Machine-learning estimates, not calculations

cubic Sc2O3 (space group Ia-3), Ni substituting for Sc in the first coordination shell of one F atom in an interstitial position | estimated HSE06 | complex binding energy for total charge 0 0.92 eV